Neural-network predictions for materials that may not exist:

Sr2MgMoO6 (space group Fm-3m)
functional: ML-r2SCAN
r2SCAN electronic dielectric constant: 4.38

(NH₄)₂PO₂NH₂S (space group #2)
functional: ML-r2SCAN
high-frequency relative permittivity: 2.67

erbium rhenium oxide (Er₂Re₂O₇) (space group #227)
functional: ML-r2SCAN
high-frequency relative permittivity: 6.01

BaY2S4 (space group Pnma)
functional: ML-HSE06
high-frequency relative permittivity: 5.23

CaRuF5 (space group C2/c)
functional: ML-HSE06, on the structure from r²SCAN+U
high-frequency relative permittivity: 2.32

CdAsN (space group R3m)
functional: ML-HSE06
high-frequency relative permittivity: 7.70

BaIn₂Te₂Se₂ (space group #66)
functional: ML-r²SCAN and r²SCAN+rVV10
high-frequency relative permittivity: 6.43

In5O5(OH)Cl4 (space group P-1)
functional: ML-r2SCAN
r2SCAN electronic dielectric constant: 3.73

GeMoCSeO₂ (space group #1)
functional: ML-r²SCANh
high-frequency relative permittivity: 6.24

barium tetrafluoroborate (Ba(BF₄)₂) (space group #164)
functional: ML-HSE06
high-frequency relative permittivity: 1.92

Ra3LaInS6 (space group R-3c)
functional: ML-r²SCAN and r²SCAN+rVV10
high-frequency relative permittivity: 5.28

Ra3Lu4O9 (space group R-3)
functional: ML-HSE06
high-frequency relative permittivity: 3.86

Ca₃SiC₂O₈ (space group #2)
functional: ML-r2SCAN
r2SCAN electronic dielectric constant: 2.87

Sr₄Al₃CrSiBO₁₄ (space group #1)
functional: ML-r²SCAN+U and HSE06
high-frequency relative permittivity: 2.87

barium manganese selenide (BaMn₂Se₃) (space group #63)
functional: ML-r²SCAN and HSE06
high-frequency relative permittivity: 6.06

CaLaCrTiO6 (space group Pc)
functional: ML-HSE06, on the structure from r²SCAN+U
HSE06 electronic dielectric constant: 4.95